Estimated by a model fitted to DFT

estimated r2SCAN+rVV10 predicts that zinc-blende ZnTe(111)B with a trigonal Ti$_{3}$O(0001) overlayer (remark: this method failed a lab check: work of separation) has a work per unit area to separate the interface into two free surfaces of 2.4 J/m2.